Machine-learning estimates, not calculations

surrogate HSE06 predicts that a complex of the Si-on-Sn substitution and W occupying one Sn site at nearest-neighbour separation in alpha-SnO (P4/nmm) (remark: shallow levels aren't counted) has a +2/+1 thermodynamic level below the CBM of 0.09 eV. ML-predicted HSE06 predicts that As on Ge's site next to Te on Ge's site in Ge-I has a binding energy when E_F lies at mid-gap of -0.46 eV. surrogate r2SCAN gives the +1 state of As on the O site paired with a O vacancy in LiTaO3 (R3c) (rhombohedral) a migration energy of 2.47 eV. surrogate HSE06 gives the N_C-Mn_i complex in cubic diamond (C) a binding energy for E_F pinned at the conduction band's bottom of 2.78 eV. ML-estimated HSE06 predicts that migration of interstitial S in Cu2O (Pn-3m) (cuprite, charge 0) has a rate-limiting migration barrier of 0.52 eV. estimated HSE06 gives a complex of P substituting for Si and Sr substituting for Si in α-quartz SiO2 (P3221) (remark: shallow levels aren't counted) a distance of the +1/0 level below the conduction band of 6.12 eV. ML-predicted HSE06 predicts that an extra F atom between lattice sites and the Bi-on-C substitution side by side in 4H-SiC (remark: shallow levels aren't counted) has a E(+1/0) − E_VBM of 0.79 eV. ML-HSE06 predicts that N substituting O and migrating via a O vacancy in the -1 charge state in monoclinic HfO2 has a migration barrier of 3.26 eV.